Surrogate-model predictions

ML-r2SCAN+rVV10 run on hexagonal NbSe₂(0001) deposited on face-centered cubic Ag(111) finished: work of separation = 1.21 J/m²
ML-r2SCAN+rVV10 run on tetragonal Ni₂B(211) deposited on orthorhombic CrSBr(001) (remark: this method failed a lab check: work of separation) finished: work of separation = 0.37 J/m²
ML-r2SCAN+rVV10 run on Pm-3n V3Si(111) on P-3m1 TiSe2(0001) finished: work of separation = 2.11 J/m²
ML-r2SCAN+rVV10 run on hcp Os(0001) deposited on cubic Fe(110) finished: work of separation = 5.79 J/m²
ML-r2SCAN+rVV10 run on cubic Nb₃Al₂C(110) deposited on orthorhombic Sr₂Ta₂O₇(010) (remark: this method failed a lab check: work of separation) finished: work of separation = 1.27 J/m²
ML-r2SCAN+rVV10 run on rhombohedral Fe₂O₃(10-11) deposited on cubic YN(100) finished: work of separation = 1.94 J/m²
ML-r2SCAN+rVV10 run on Ce(111) on Ga2O3(11−20) (corundum structure) (remark: this method failed a lab check: a work of adhesion's change between two substrates) finished: work of separation = 2.75 J/m²
ML-r2SCAN+rVV10 run on Pnma PtSi(100) on Imma MgB7(001) (remark: this method failed a lab check: work of separation) finished: work of separation = 3.46 J/m²
ML-r2SCAN+rVV10 run on rhombohedral ZnTiO₃(0001) deposited on hexagonal K₃As(0001) finished: work of separation = 1.16 J/m²
ML-r2SCAN+rVV10 run on orthorhombic SrHfO₃(001) deposited on cubic ZnGa₂O₄(110) finished: work of separation = 2.74 J/m²
ML-r2SCAN+rVV10 run on I4/mmm ZrAl3(001) on I4/mmm Ba2HfS4(001) (remark: this method failed a lab check: work of separation) finished: work of separation = 0.74 J/m²
ML-r2SCAN+rVV10 run on hexagonal CdSe(10-10) deposited on hexagonal BeO(11-20) finished: work of separation = 0.29 J/m²
ML-r2SCAN+rVV10 run on trigonal Sb₂Te(0001) deposited on cubic ScS(100) finished: work of separation = 0.67 J/m²
ML-r2SCAN+rVV10 run on α-Ta(110) deposited on hexagonal HfB₂(0001) finished: work of separation = 7.12 J/m²
ML-r2SCAN+rVV10 run on cubic Ge(100) deposited on TiO₂(100) [P4₂/mnm] finished: work of separation = 0.81 J/m²
ML-r2SCAN+rVV10 run on orthorhombic GeS(001) deposited on rhombohedral RbTbSe₂(0001) finished: work of separation = 0.29 J/m²
ML-r2SCAN+rVV10 run on cubic BaSnO₃(110) deposited on monoclinic As₂Se₃(010) finished: work of separation = 0.7 J/m²
ML-r2SCAN+rVV10 run on Re(0001) in contact with TiSi-terminated Ti₅Si₃(10−11) (Mn5Si3 type) (remark: this method has passed no lab check, and failed one on pairs that react) finished: work of separation = 3.97 J/m²
ML-r2SCAN+rVV10 run on B2 YAg(110) deposited on triclinic In₄Sn₃O₁₂(001) (remark: this method failed a lab check: work of separation) finished: work of separation = 3.43 J/m²
ML-r2SCAN+rVV10 run on orthorhombic YAlO₃(100) deposited on rhombohedral NaInSe₂(01-12) finished: work of separation = 0.71 J/m²
ML-r2SCAN+rVV10 run on hexagonal MoS₂(0001) deposited on orthorhombic Bi₂GeO₅(110) finished: work of separation = 0.25 J/m²
ML-r2SCAN+rVV10 run on monoclinic Pt₆Si₅(001) deposited on cubic LaTe(100) finished: work of separation = 1.93 J/m²
ML-r2SCAN+rVV10 run on NiAl(110) in contact with ZrSi₂(001) (C49 type) (remark: this method has passed no lab check, and failed one on pairs that react) finished: work of separation = 2.71 J/m²
ML-r2SCAN+rVV10 run on rock-salt MgO(100) deposited on orthorhombic AlTaO₄(010) finished: work of separation = 1.1 J/m²